Machine-learning estimates, not calculations

MgO [Fm-3m], Fe on Mg's site next to Li on Mg's site by ML-HSE06 hybrid DFT → pairing energy (neutral defects, positive = bound) 3.61 eV
zinc-blende GeSi [F-43m], P_Si-Be_Ge complex, an ordered alloy by ML-estimated HSE06 hybrid DFT → pairing energy (Fermi level in the middle of the gap, positive = bound) 0.92 eV
diamond cubic silicon [Fd-3m], Crᵢ-Clᵢ complex by ML-HSE06 hybrid DFT → pairing energy (neutral defects, positive = bound) 1.07 eV
HfO2 [Pca21], Si on Hf's site next to interstitial F by ML-HSE06 hybrid DFT → pairing energy (Si_Hf× + Fᵢ× → (Si_Hf-Fᵢ)×, positive = bound) 0.88 eV
α-quartz germanium dioxide, Co interstitial migration, net charge 0 by ML-predicted r2SCAN meta-GGA → migration barrier 0.24 eV
zinc-blende ZnTe, P interstitial migration, triply positive by ML-HSE06 hybrid DFT → migration barrier 1.03 eV
alpha-calcium fluoride, Beᵢ-N_F complex by surrogate HSE06 hybrid DFT → pairing energy (N_F•• + Beᵢ•• → (N_F-Beᵢ)••••, positive = bound) -1.38 eV
β-gallium oxide [C2/m], Liᵢ-Cᵢ complex by surrogate HSE06 hybrid DFT → pairing energy (Cᵢ× + Liᵢ• → (Cᵢ-Liᵢ)•, positive = bound) 0.44 eV
rutile titanium dioxide, Cᵢ-Ca_Ti complex by estimated HSE06 hybrid DFT → pairing energy (neutral defects, positive = bound) 4.49 eV
alpha-quartz SiO2 [P3221], Be on Si's site next to Ge on Si's site by ML-predicted HSE06 hybrid DFT → pairing energy (Fermi level in the middle of the gap, positive = bound) 0.14 eV
hafnium silicate [I4₁/amd], N_O-C_O complex by surrogate HSE06 hybrid DFT → pairing energy (C_O•••• + N_O• → (C_O-N_O)•••••, positive = bound) 4.47 eV
2H-tungsten disulfide [P6₃/mmc], V_W-Ti_W complex by surrogate HSE06 hybrid DFT → pairing energy (Ti_W′ + V_W× → (Ti_W-V_W)′, positive = bound) 0.91 eV
wurtzite AlN [P63mc], Fe on Al's site next to S on N's site by ML-estimated HSE06 hybrid DFT (remark: shallow levels aren't counted) → (+/0) defect level above the top of the valence band 2.45 eV
zinc-blende GaP [F-43m], Ca on Ga's site next to Cd on Ga's site by ML-HSE06 hybrid DFT → pairing energy (Ca_Ga′ + Cd_Ga′ + 2 h⁺ → (Ca_Ga-Cd_Ga)×, positive = bound) 0.11 eV
zinc-blende ZnS [F-43m], Hᵢ-Coᵢ complex by ML-predicted HSE06 hybrid DFT → pairing energy (Coᵢ• + Hᵢ• → (Coᵢ-Hᵢ)••, positive = bound) -0.18 eV
wurtzite zinc oxide, Ti_Zn-C_Zn complex by estimated HSE06 hybrid DFT (remark: shallow levels aren't counted) → (4+/2+) defect level above the top of the valence band 1.39 eV
2H-molybdenum disulfide [P6₃/mmc], Hᵢ-B_Mo complex by surrogate HSE06 hybrid DFT → pairing energy (neutral defects, positive = bound) 2.19 eV
wurtzite gallium nitride, W interstitial migration, net charge +4 by ML-estimated r2SCAN meta-GGA → migration barrier 1.47 eV
A-lanthanum oxide, Mo_La-Ga_La complex by ML-HSE06 hybrid DFT → pairing energy (Fermi level in the middle of the gap, positive = bound) 0.31 eV
theta-Al2O3 [C2/m], Mg on Al's site next to Re on Al's site by ML-estimated HSE06 hybrid DFT (remark: shallow levels aren't counted) → (+/0) defect level above the top of the valence band 2.82 eV
β-silicon nitride [P6₃/m], Sn_Si-Nb_Si complex by ML-predicted HSE06 hybrid DFT (remark: shallow levels aren't counted) → (2-/3-) defect level above the top of the valence band 5.22 eV
InGaZnO4 [P2/m], Be on Ga's site next to Be on In's site, an ordered alloy by surrogate HSE06 hybrid DFT → pairing energy (Be_Ga× + Be_In• → (Be_Ga-Be_In)•, positive = bound) 0.56 eV
4H-silicon carbide, Cl_Si-Cl_C complex by ML-estimated HSE06 hybrid DFT → pairing energy (Cl_C•• + Cl_Si× → (Cl_C-Cl_Si)••, positive = bound) 3.09 eV
diamond-cubic Ge [Fd-3m], Te on Ge's site next to interstitial Ni by surrogate HSE06 hybrid DFT → pairing energy (Fermi level in the middle of the gap, positive = bound) -0.08 eV
C-type yttrium oxide, Hᵢ-Ga_Y complex by estimated HSE06 hybrid DFT → pairing energy (Ga_Y× + Hᵢ• → (Ga_Y-Hᵢ)•, positive = bound) 0.58 eV
cubic diamond (carbon), Cᵢ-W_C complex by ML-HSE06 hybrid DFT → pairing energy (W_C× + Cᵢ′ → (W_C-Cᵢ)′, positive = bound) 5.51 eV
ceria (CeO<sub>2</sub>) [Fm-3m, No. 225], defect pair of a Ce antisite on the O site and Ce-site Ge by surrogate HSE06 hybrid DFT → pairing energy (Ce_O••••••• + Ge_Ce× → (Ce_O-Ge_Ce)•••••••, positive = bound) 2.15 eV
zinc-blende gallium antimonide [F-43m], Hᵢ-Cᵢ complex by ML-estimated HSE06 hybrid DFT → pairing energy (Fermi level in the middle of the gap, positive = bound) 1.27 eV
CuAu-I ordered InGaAs2 [P-4m2], Sn on Ga's site next to a vacancy of In, an ordered alloy by surrogate HSE06 hybrid DFT (remark: shallow levels aren't counted) → (-/2-) defect level above the top of the valence band 0.52 eV
ZB gallium arsenide, Sn_Ga-Cl_As complex by surrogate HSE06 hybrid DFT (remark: shallow levels aren't counted) → (2+/+) defect level above the top of the valence band 0.31 eV
BN [F-43m], P on B's site next to Zn on B's site by ML-HSE06 hybrid DFT → pairing energy (P_B•• + Zn_B′ → (P_B-Zn_B)•, positive = bound) 1.57 eV
zircon-type ZrSiO₄, Fe interstitial migration, doubly positive by ML-estimated HSE06 hybrid DFT → migration barrier 0.49 eV